{"compound": "HfGeS4", "space_group": "C2/m, No. 12", "method": "ML-r2SCAN+rVV10", "estimated minimum direct band gap with spin-orbit coupling [eV]": 0.74}